Compound; Functional; Remark; Metal gate effective work function [eV]
HfO2/crystalline MoZrC2 interface, with 7 O/nm² at the interface; ML-r²SCAN; "a learned potential made the glass; this method failed a lab check"; 4.11
HfO2/largely disordered Pb3Ti interface; ML-r²SCAN; "a learned potential made the glass; this method failed a lab check"; 3.83